Values estimated by a neural network for known or invented materials:

YAgP2Se6 (2L) was studied in ML-r2SCAN+rVV10 (remark: this method failed a lab check), where its work of separation equals 0.25 J/m^2. FeC2N2S2 (2L) was studied in ML-r2SCAN+rVV10 (remark: this method failed a lab check), where its work of separation equals 0.22 J/m^2. the TiNBr bilayer (space group No. 59) was studied in ML-r2SCAN+rVV10 (remark: this method failed a lab check), where its work of separation equals 0.25 J/m^2. GaSiTe3 (2L) was studied in ML-r2SCAN+rVV10 (remark: this method failed a lab check), where its work of separation equals 0.27 J/m^2. Within ML-r2SCAN+rVV10, Ni3Sn4O10(OH)2 (2L) (remark: this method failed a lab check) is found to have a work of separation of 0.46 J/m^2. PdSeO3 (2L) was studied in ML-r2SCAN+rVV10 (remark: this method failed a lab check), where its work of separation equals 0.41 J/m^2. LaCl3 (2L) was studied in ML-r2SCAN+rVV10 (remark: this method failed a lab check), where its work of separation equals 0.31 J/m^2. AuI (2L) was studied in ML-r2SCAN+rVV10 (remark: this method failed a lab check), where its work of separation equals 0.26 J/m^2. bilayer LuHI was studied in ML-r2SCAN+rVV10 (remark: this method failed a lab check), where its work of separation equals 0.25 J/m^2. Within ML-r2SCAN+rVV10, bilayer Hf3Se2 (remark: this method failed a lab check) is found to have a work of separation of 0.50 J/m^2. bilayer Zr5P2Te4 was studied in ML-r2SCAN+rVV10 (remark: this method failed a lab check), where its work of separation equals 0.38 J/m^2. Within ML-r2SCAN+rVV10, GaTe (2L) (remark: this method failed a lab check) is found to have a work of separation of 0.23 J/m^2. ThSe3 (2L) was studied in ML-r2SCAN+rVV10 (remark: this method failed a lab check), where its work of separation equals 0.28 J/m^2. NbMoS4 (2L) was studied in ML-r2SCAN+rVV10 (remark: this method failed a lab check), where its work of separation equals 0.38 J/m^2. Within ML-r2SCAN+rVV10, BaSeO3 (2L) (remark: this method failed a lab check) is found to have a work of separation of 0.32 J/m^2. Within ML-r2SCAN+rVV10, FeS (2L) (remark: this method failed a lab check) is found to have a work of separation of 0.33 J/m^2. Mn2PTe2 (2L) was studied in ML-r2SCAN+rVV10 (remark: this method failed a lab check), where its work of separation equals 0.37 J/m^2. AgInP2Se6 (2L) was studied in ML-r2SCAN+rVV10 (remark: this method failed a lab check), where its work of separation equals 0.27 J/m^2. NiGa4N2H8O4 (2L) was studied in ML-r2SCAN+rVV10 (remark: this method failed a lab check), where its work of separation equals 0.48 J/m^2. Zr2SiPTe2 (2L) was studied in ML-r2SCAN+rVV10 (remark: this method failed a lab check), where its work of separation equals 0.41 J/m^2. Within ML-r2SCAN+rVV10, CuC2NH2Br (2L) (remark: this method failed a lab check) is found to have a work of separation of 0.27 J/m^2. Within ML-r2SCAN+rVV10, MnS2 (2L) (remark: this method failed a lab check) is found to have a work of separation of 0.30 J/m^2. CrCu2Se4 (2L) was studied in ML-r2SCAN+rVV10 (remark: this method failed a lab check), where its work of separation equals 0.35 J/m^2. Within ML-r2SCAN+rVV10, NiBi2Se4 (2L) (remark: this method failed a lab check) is found to have a work of separation of 0.33 J/m^2.